| formula | symmetry | system | functional | remark | result |
|---|---|---|---|---|---|
| amorphous C60Mg22Al18 oxide | - | - | ML-r2SCAN+rVV10 | a learned potential made the glass | elastic modulus (E) 63 GPa |
| cubic NiAg7 | Fm-3m, cubic | Ag/Ni site exchange, charge: 0 | ML-r²SCAN | - | ΔE for site exchange of a nearby atom pair -0.15 eV |
| Os(0001) on CdF2(110) (fluorite structure) | - | - | ML-r2SCAN+rVV10 with HSE06 band edges | - | electron Schottky barrier 0.82 eV |
| tetragonal Cu2MgO4 | I4_1/a, tetragonal | nickel dopant on a magnesium site (NiMg) | ML-HSE06 | further charges may be stable | (+/0) charge transition level above the VBM 0.58 eV |
| orthorhombic Li2CaO2 | Pnma, orthorhombic | (011)-oriented surface | ML-r2SCAN+rVV10 | - | γ_surf 1.02 J/m^2 |
| triclinic Sc23Se32 | P1, triclinic | (100)-oriented surface | an ML model of the study of adsorption in HSE06 (starting from r2SCAN's structures) | - | hybrid-DFT (HSE06) adsorption energy for *O -1.23 eV |
| interface between Au3La and a-Al2O3, with 7 interfacial O atoms per nm² | - | - | ML-r²SCAN | a learned potential made the glass; this method failed a lab check | eWF 4.91 eV |
| orthorhombic KLi2CdCl5 | Aea2, orthorhombic | (010)-oriented surface | ML-r2SCAN+rVV10 | - | IP 7.22 eV |
| triclinic Ba2Sr2PI3O | P-1, triclinic | - | ML-r²SCAN | - | static ε_r 11.1 |
| Al(111) contact to 1L MoTe2 | - | - | ML-r2SCAN+rVV10 | - | work of separation without relaxation 0.43 J/m^2 |
| hexagonal Ru(10-10)/trigonal SiO2(01-11) interface | - | - | ML-r2SCAN+rVV10 with HSE06 band edges | this method failed a lab check | electron Schottky barrier 3.59 eV |
| (Ti0.64Si0.21Zr0.15)O2 glass | - | - | ML-r2SCAN with HSE06's shift | a learned potential made the glass; this method failed a lab check | predicted optical gap E_opt from Tauc extrapolation 4.21 eV |